These calculated values have been blurred a little, so none is exact

monoclinic HfO2, complex of La replacing a Hf atom and Lu at a Hf site | approximate HSE06 (remark: the host may rearrange around La_Hf–Lu_Hf(+1); the host may rearrange around La_Hf–Lu_Hf(0)) | +1/0 level relative to the VBM 0.81 eV